La-Fe-Co-Al compound La<sub>2</sub>FeCoAl<sub>4</sub> [R-3m, no. 166] by ML-r2SCAN meta-GGA → largest spin moment within a sphere 2.03 μB
Hf2Co2Mg [Cmmm] by ML-r2SCAN meta-GGA → largest spin moment within a sphere 1.07 μB
Pt-Fe-Co-Al compound Pt<sub>2</sub>FeCoAl<sub>4</sub> [Amm2, no. 38] by ML-r2SCAN meta-GGA → largest spin moment within a sphere 2.11 μB
Ni<sub>3</sub>VO<sub>5</sub> (nickel vanadium oxide) [R-3m, no. 166] by ML-r2SCAN+U → largest spin moment within a sphere 1.73 μB